Properties predicted by machine learning for real and hypothetical materials (not calculations):

Crystal & Symmetry & Case & Functional & Remark & Result \\
\hline
β-Ga₁.₇₅In₀.₂₅O₃–β-Ga₀.₇₅Al₁.₂₅O₃ heterointerface on a (001) β-AlIn₀.₂₅Ga₀.₇₅O₃ substrate & - & - & an ML model of a dielectric-dependent hybrid + spin-orbit coupling & this method failed a lab check & valence-band edge of the first layer above that of the second layer 0.22 eV \\
triclinic C₁₅H₉BrN₂O₃S & P-1 & - & ML-r2SCAN & - & low-frequency dielectric constant 4.29 \\
Sb13Ir3 & P4/mmm & (105) surface & ML-r2SCAN & - & r²SCAN ΔE_ads(O) 0.75 eV \\
P42/mnm SnO2(101) on P-3m1 Sm2O2Se(01-11), fit 2 & - & - & ML-r2SCAN+rVV10 with HSE06 band edges & 4f levels left out & valence-band edge of the film above that of the substrate -2.17 eV \\